{"formula": "Ni1 Pd1 Rh1", "sg": "#107", "xc": "ML-r2SCAN meta-GGA", "bulk modulus B_0 [GPa]": 208}
{"formula": "K2 O6 P2 Sr1", "sg": "#12", "xc": "ML-r2SCAN meta-GGA", "bulk modulus B_0 [GPa]": 53}
{"formula": "In6 La1 Zr1", "sg": "#123", "xc": "ML-r2SCAN meta-GGA", "bulk modulus B_0 [GPa]": 66}
{"formula": "Ga2Si3Ni3Mo4O21", "sg": "Pnma", "xc": "ML-r2SCAN+U", "bulk modulus B_0 [GPa]": 132}
{"formula": "Hf5 P7 Pd9", "sg": "#14", "xc": "ML-r2SCAN meta-GGA", "bulk modulus B_0 [GPa]": 169}
{"formula": "RhPd5Zn4", "sg": "P4/mmm", "xc": "ML-r2SCAN meta-GGA", "bulk modulus B_0 [GPa]": 171}
{"formula": "Li2 Se4 Sr1 Th1", "sg": "#10", "xc": "ML-r2SCAN+rVV10", "bulk modulus B_0 [GPa]": 39.9}
{"formula": "Zn2AsI", "sg": "Pna21", "xc": "ML-r2SCAN+rVV10", "bulk modulus B_0 [GPa]": 39.1}
{"formula": "Ge4 Nb5 Si1 Ta4 Y2", "sg": "#115", "xc": "ML-r2SCAN meta-GGA", "bulk modulus B_0 [GPa]": 154}
{"formula": "Au2 Ba2 O5", "sg": "#12", "xc": "ML-r2SCAN meta-GGA", "bulk modulus B_0 [GPa]": 76}
{"formula": "Ge3 O6 Pb1", "sg": "#147", "xc": "ML-r2SCAN meta-GGA", "bulk modulus B_0 [GPa]": 43.7}
{"formula": "LiPdAuSn", "sg": "P4/nmm", "xc": "ML-DFT (PBEsol)", "bulk modulus B_0 [GPa]": 106}